Within ML-PBEsol, the (151) surface of VHf [Cmmm] is found to have a WF of 3.79 eV. Within ML-r²SCAN, Sc15Mn8Ni4AgAu2 [P4/mmm] is found to have a shear modulus of 40.4 GPa. Within ML-r2SCANh, triclinic NaLi₆NiBiWO₉ [P-1, No. 2] is found to have a total (electronic + ionic) dielectric constant of 18.6. amorphous SiO2/HfO2 with an oxide layer of 75% W and 25% Sm was studied in ML-r²SCAN (remark: a learned potential made the glass; this method failed a lab check; the HfO2 is largely crystalline), where its shift in threshold voltage equals -0.257 V. the fcc niobium metal(100) surface was studied in ML-RPBE, where its S adsorption energy (RPBE) equals -3.11 eV. Within ML-r²SCAN, trigonal UAl₂Si [P-31m, No. 162] is found to have an estimated band-gap energy of 0.00 eV. Within ML-r²SCAN, orthorhombic YGa₂CoB₄O₁₂ [Fmm2, No. 42] (remark: without LO-TO splitting) is found to have a highest-frequency Γ mode without LO–TO splitting of 1346 cm⁻¹. PbZr0.25Ti0.75O3/BiAlO3 on LaYO3(001) was studied in an ML model of a dielectric-dependent hybrid + spin-orbit coupling (remark: this method failed a lab check), where its band offset VBM(PbZr₀.₂₅Ti₀.₇₅O₃) − VBM(BiAlO₃) equals 0.28 eV. Within ML-r²SCAN, La3AgZn8 [R3m] is found to have a shear modulus of 20.1 GPa. the monoclinic Ca₂La₃Rh₂(100) surface [C2/m, No. 12] was studied in ML-r²SCAN, where its surface energy per unit area equals 0.62 J/m^2. Within ML-r2SCAN+rVV10, amorphous As20Ta22S47Te11 (remark: a learned potential made the glass) is found to have a volumetric mass density of 5.61 g/cm^3. Within ML-r2SCAN with HSE06 band edges, Ag on Y's site in Y2O2S [P-3m1] (remark: further charges may be stable) is found to have a (0/-1) defect level above the top of the valence band of 0.96 eV. Within ML-r²SCAN, the monoclinic Zr₄W₄₂CS₁₇(111) surface [P2/m, No. 10] is found to have a surface energy per unit area of 1.66 J/m^2. monoclinic palladium diarsenide [C2/c, No. 15] (temperature: 300) was studied in ML-r²SCAN, where its κ_L (avg., isotopically pure, 300 K, r2SCAN-BTE) equals 22.7 W/m·K. Within ML-r²SCAN, amorphous SiO₂/HfO₂ with a mixed-oxide dipole layer (50% Cs, 50% Ta) (remark: a learned potential made the glass; this method failed a lab check; the HfO2 is largely crystalline) is found to have a shift in threshold voltage of -1.194 V. Within ML-r2SCAN with hybrid band edges, the single-layer MoTe₂/a-Ti₀.₇La₀.₃O₁.₅₉N₀.₁₈ interface (remark: a learned potential made the glass; this method failed a lab check) is found to have a conduction band discontinuity (Ti₀.₇La₀.₃O₁.₅₉N₀.₁₈ relative to MoTe₂) of 1.03 eV.